Machine-learning estimates, not calculations

Compound & Symmetry & Case & Functional & Remark & Result \\
\hline
zinc telluride & - & Ta diffusing interstitially, +3 charge state & surrogate r2SCAN & - & migration barrier 1.46 eV \\
magnesium oxide & - & (Be_i + V_Mg) complex & surrogate HSE06 & - & binding energy of the complex (neutral defects, energy released on pairing) 12.68 eV \\
wurtzite GaN & P63mc & Cd on Ga's site next to Zn on Ga's site & ML-predicted HSE06 & - & binding energy of the complex (Fermi energy at the conduction band edge, energy released on pairing) -0.49 eV \\
beta-gallium oxide & C2/m, no. 12 & (Si_Ga + Ca_Ga) complex & ML-HSE06 & shallow levels aren't counted & (0/1+) level relative to the valence band maximum 0.53 eV \\
corundum alumina & R-3c, no. 167 & Mo diffusing interstitially, neutral & estimated HSE06 & - & migration barrier 2.72 eV \\
rutile TiO2 & P42/mnm & Al on Ti's site next to Ca on Ti's site & estimated HSE06 & - & binding energy of the complex (neutral defects, energy released on pairing) 0.66 eV \\
β-silicon nitride & P63/m, no. 176 & (Sn_Si + Nb_Si) complex & ML-predicted HSE06 & - & binding energy of the complex (Nb_Si^{•} + Sn_Si^{×} -> (Nb_Si–Sn_Si)^{•}, energy released on pairing) 0.07 eV \\
tetragonal germanium dioxide & - & (C_i + Sc_Ge) complex & ML-estimated HSE06 & - & binding energy of the complex (Sc_Ge′ + C_i^{••••} -> (Sc_Ge–C_i)^{•••}, energy released on pairing) 2.47 eV \\